Machine-learning estimates, not calculations

Task: estimate the ML-r²SCAN+rVV10 result for the Cr(110)–orthorhombic perovskite-type LaInO₃(001) interface (remark: this method failed a lab check: a work of adhesion's change between two substrates).
Answer: work of separation 2.91 J/m^2

Task: estimate the ML-r²SCAN+rVV10 result for P4/mmm FePt(101) on F-43m AgI(111)B (remark: this method failed a lab check: work of separation).
Answer: work of separation 1.2 J/m^2